Surrogate-model predictions (not simulated directly).

Co2Si (dicobalt silicide) [Pnma], Co–Si antisite pair, charge: 0 / ML-r²SCAN / energy to exchange two nearby atoms: 1.55 eV
Ti5In4Se11 [Cm], Se and In on each other's sites, charge: 0 / ML-r²SCAN / energy to exchange two nearby atoms: 1.96 eV